# Output of a DFT surrogate for possibly hypothetical materials (not first-principles results)

ordered Cs₀.₆Rb₀.₄H (space group P4/nmm), at 300 K | ML-r2SCAN | median speed (heat carriers): 1.35 km/s
Cu3Si2NiW2O14 (space group P1), at 300 K | ML-r2SCAN | median speed (heat carriers): 2.74 km/s
Sr₆ScRh(GaO₃)₆ (space group R3̄), at 300 K | ML-r2SCAN+U | median speed (heat carriers): 2.78 km/s
BiTiO₄ (space group P1̄), at 300 K | ML-r2SCAN | median speed (heat carriers): 2.42 km/s
GaMn2O4 (space group I41/amd), at 300 K | ML-r2SCAN+U | median speed (heat carriers): 3.48 km/s
RbAs (space group P2₁2₁2₁), at 300 K | ML-r2SCAN | median speed (heat carriers): 1.30 km/s
Cs2PtSe2 (space group Cmc21), at 300 K | ML-r2SCAN | median speed (heat carriers): 1.48 km/s
BaMg(CrO₄)₂ (space group R3̄), at 300 K | ML-r2SCAN | median speed (heat carriers): 2.35 km/s
Ca₂NiTe₄O₁₀Br₂ (space group P1̄), at 300 K | ML-r2SCAN+U | median speed (heat carriers): 1.95 km/s
CsAlTe2 (space group I4/mcm), at 300 K | ML-r2SCAN+rVV10 | median speed (heat carriers): 1.57 km/s
Cu2GeTe3 (space group Cmc21), at 300 K | ML-r2SCAN | median speed (heat carriers): 1.89 km/s
Zn3SrSeO6 (space group R-3c), at 300 K | ML-r2SCAN | median speed (heat carriers): 2.61 km/s
lithium titanyl arsenate (LiTiO(AsO₄)) (space group Pnma), at 300 K | ML-r2SCAN | median speed (heat carriers): 3.26 km/s
Rh₂SiSe₅ (space group R3̄m), at 300 K | ML-r2SCAN+rVV10 | median speed (heat carriers): 2.63 km/s
CeTh3O8 (space group Pm-3m), at 300 K | ML-r2SCAN | median speed (heat carriers): 2.93 km/s
Na₂Ga₁₂H₁₂ (space group Fm3̄), at 300 K | ML-r2SCAN | median speed (heat carriers): 1.68 km/s
Ce₃MnInS₇ (space group P6₃), at 300 K | ML-r2SCAN | median speed (heat carriers): 2.18 km/s
ordered Ba₀.₅Ca₀.₅Al₂O₄ (space group Imm2), at 300 K | ML-r2SCAN | median speed (heat carriers): 3.03 km/s
Ni₂CdSiSe₃S (space group Cm), at 300 K | ML-r2SCAN | median speed (heat carriers): 2.11 km/s
La3Co2O7 (space group R3m), at 300 K | ML-r2SCAN+U | median speed (heat carriers): 2.68 km/s
BeSO4 (space group I-4), at 300 K | ML-r2SCAN | median speed (heat carriers): 3.81 km/s
CoFeSeO₆ (space group Ima2), at 300 K | ML-r2SCAN+U | median speed (heat carriers): 3.80 km/s
CaZnP (space group C2/m), at 300 K | ML-r2SCAN | median speed (heat carriers): 2.92 km/s
Sb₃N₅ (space group Imm2), at 300 K | ML-r2SCAN | median speed (heat carriers): 3.32 km/s
SrNiIrO₆ (space group P3̄1c), at 300 K | ML-r2SCAN+U | median speed (heat carriers): 2.49 km/s
KYSe2 (space group R-3m), at 300 K | ML-r2SCAN+rVV10 | median speed (heat carriers): 2.04 km/s
ordered K₀.₅Li₀.₅CeS₂ (space group Cmcm), at 300 K | ML-r2SCAN+rVV10 | median speed (heat carriers): 2.20 km/s
YWN₃ (space group P2₁/m), at 300 K | ML-r2SCAN | median speed (heat carriers): 2.83 km/s
barium zinc tantalate (Ba₃ZnTa₂O₉) (space group P3̄m1), at 300 K | ML-r2SCAN | median speed (heat carriers): 2.64 km/s
Na₂Sm₂IrS₇ (space group R3̄c), at 300 K | ML-r2SCAN | median speed (heat carriers): 1.92 km/s
CoTiMoO₆ (space group P3̄1c), at 300 K | ML-r2SCAN+U | median speed (heat carriers): 3.39 km/s
ZnFeON (space group Pca21), at 300 K | ML-r2SCAN | median speed (heat carriers): 2.89 km/s